Estimated by a model fitted to DFT

According to ML-predicted r2SCAN+rVV10, I4/mmm ZrAl3(001) on Pnma CoB(210) has a work of separation W$_{sep}$ of 3.91 J m⁻².
At the ML-predicted r2SCAN+rVV10 level, W(110) (Pm$\bar{3}$n) deposited on cubic NdN(100) (remark: this method failed a lab check: work of separation) shows a work of separation W$_{sep}$ of 2.57 J m⁻².
According to ML-predicted r2SCAN+rVV10, hexagonal Dy(10$\bar{1}$0) deposited on orthorhombic FeAl$_{6}$(001) has a work of separation W$_{sep}$ of 2.94 J m⁻².
At the ML-predicted r2SCAN+rVV10 level, tetragonal In(001) deposited on hexagonal CoSn(20$\bar{2}$1) shows a work of separation W$_{sep}$ of 1.81 J m⁻².
According to ML-predicted r2SCAN+rVV10, R-3m Ti8C5(0001) on P21/m TaSe3(10-1) has a work of separation W$_{sep}$ of 2.74 J m⁻².
At the ML-predicted r2SCAN+rVV10 level, tetragonal MgF$_{2}$(100) deposited on orthorhombic PtO$_{2}$(100) shows a work of separation W$_{sep}$ of 2.45 J m⁻².
At the ML-predicted r2SCAN+rVV10 level, tetragonal Ni$_{3}$P(110) deposited on cubic BaMoO$_{3}$(100) shows a work of separation W$_{sep}$ of 1.82 J m⁻².
According to ML-predicted r2SCAN+rVV10, tetragonal Pt$_{2}$Si(101) deposited on orthorhombic DyCl$_{3}$(021) (remark: this method failed a lab check: work of separation) has a work of separation W$_{sep}$ of 0.58 J m⁻².
At the ML-predicted r2SCAN+rVV10 level, cubic Cr(111) deposited on cubic Pb(111) shows a work of separation W$_{sep}$ of 2.19 J m⁻².
According to ML-predicted r2SCAN+rVV10, tetragonal LuVO$_{4}$(110) deposited on tetragonal Ca$_{3}$BN$_{3}$(110) has a work of separation W$_{sep}$ of 0.91 J m⁻².
At the ML-predicted r2SCAN+rVV10 level, cubic NiMnSb(110) deposited on cubic SnF$_{3}$(100) (remark: this method failed a lab check: work of separation) shows a work of separation W$_{sep}$ of 0.75 J m⁻².
At the ML-predicted r2SCAN+rVV10 level, Fm-3m Ag(110) on Fddd SrN6(001) (remark: this method failed a lab check: work of separation) shows a work of separation W$_{sep}$ of 0.5 J m⁻².
At the ML-predicted r2SCAN+rVV10 level, cubic ThP(100) deposited on tetragonal Pd$_{4}$Se(001) shows a work of separation W$_{sep}$ of 3.17 J m⁻².
According to ML-predicted r2SCAN+rVV10, orthorhombic ScGe(001) deposited on hexagonal Ti$_{2}$AlC(0001) has a work of separation W$_{sep}$ of 3.18 J m⁻².
At the ML-predicted r2SCAN+rVV10 level, cubic ZrRh$_{3}$(111) deposited on hexagonal NbGe$_{2}$(10$\bar{1}$0) shows a work of separation W$_{sep}$ of 3.84 J m⁻².
At the ML-predicted r2SCAN+rVV10 level, P63/mmc AlTi4N3(0001) on F-43m GaP(111)B (remark: this method failed a lab check: work of separation) shows a work of separation W$_{sep}$ of 3.95 J m⁻².
According to ML-predicted r2SCAN+rVV10, YB$_{6}$(111) with a Ni(111) overlayer (remark: this method has passed no lab check, and failed one on pairs that react) has a work of separation W$_{sep}$ of 3.14 J m⁻².
At the ML-predicted r2SCAN+rVV10 level, cubic YP(100) deposited on tetragonal Pt$_{2}$Si(100) shows a work of separation W$_{sep}$ of 2 J m⁻².
According to ML-predicted r2SCAN+rVV10, P4/nmm HfSiS(001) on P-3m1 BaMg2Bi2(0001) (remark: this method failed a lab check: work of separation) has a work of separation W$_{sep}$ of 0.41 J m⁻².
At the ML-predicted r2SCAN+rVV10 level, Pm-3m ZrRh3(110) on Pmn21 WTe2(001) shows a work of separation W$_{sep}$ of 1.77 J m⁻².
According to ML-predicted r2SCAN+rVV10, Ga(010) on Ni2B(112) (CuAl2 structure) (remark: this method has passed no lab check, and failed one on pairs that react) has a work of separation W$_{sep}$ of 3.22 J m⁻².
According to ML-predicted r2SCAN+rVV10, cubic LaRu$_{2}$(110) deposited on orthorhombic ZrPtGe(100) has a work of separation W$_{sep}$ of 4.04 J m⁻².
At the ML-predicted r2SCAN+rVV10 level, cubic ScAl$_{3}$(110) deposited on tetragonal Ti$_{2}$N(111) shows a work of separation W$_{sep}$ of 2.78 J m⁻².
According to ML-predicted r2SCAN+rVV10, hexagonal VP(10$\bar{1}$0) deposited on cubic YNiSb(100) (remark: this method failed a lab check: work of separation) has a work of separation W$_{sep}$ of 2.37 J m⁻².